# A fitted model's guesses for possibly hypothetical materials (not simulated directly)

a-(ZnO)₀.₅(GeO₂)₀.₅ by ML-r2SCAN (remark: a learned potential made the glass) -> static dielectric constant 10.3
a-(TeO₂)₀.₇₁(TiO₂)₀.₁₉(SiO₂)₀.₁ by ML-r2SCAN (remark: a learned potential made the glass) -> static dielectric constant 20.5